# Properties predicted by machine learning for known or invented materials

We ran ML-r²SCAN+rVV10 on melt-quenched amorphous Zr–C (18 at.% Zr and 82 at.% C, 2.482 g/cm3) (remark: a learned potential made the glass) and found that its formation energy is 0.2 eV/atom.
We ran ML-r²SCAN+rVV10 on melt-quenched amorphous ZrSiInOx (Zr:Si:In = 53:37:10) (remark: a learned potential made the glass) and found that its formation energy is -3.2 eV/atom.
When melt-quenched amorphous Ga–As–Se (34 at.% Ga, 33 at.% As and 33 at.% Se) is calculated with ML-r²SCAN+rVV10 (remark: a learned potential made the glass), the formation energy is -0.3 eV/atom.
When amorphous Ge15S44Se25Te16 is calculated with ML-r²SCAN+rVV10 (remark: a learned potential made the glass), the formation energy is -0.1 eV/atom.
We ran ML-r²SCAN+rVV10 on melt-quenched amorphous AlTiGeOx (Al:Ti:Ge = 55:36:9) (remark: a learned potential made the glass) and found that its formation energy is -3.1 eV/atom.
We ran ML-r²SCAN+rVV10 on melt-quenched amorphous zirconium scandium oxide (Sc/(Zr+Sc) = 0.17) (remark: a learned potential made the glass) and found that its formation energy is -3.7 eV/atom.
We ran ML-r²SCAN on a-Fe–Co–Si–B (62 at.% Fe, 18 at.% Co, 3 at.% Si and 17 at.% B) (remark: a learned potential made the glass) and found that its formation energy is 0.0 eV/atom.
When melt-quenched amorphous Co–Fe–Si–P (29 at.% Co, 27 at.% Fe, 12 at.% Si and 32 at.% P) is calculated with ML-r²SCAN (remark: a learned potential made the glass), the formation energy is -0.2 eV/atom.